Machine-learning estimates for known or invented materials (not calculations)

(2-1-13)-oriented GaMo3O6 surface (space group R-3) by an ML model of the study of adsorption in HSE06 (starting from r2SCAN's structures) → adsorption energy of Cl by HSE06 -1.64 eV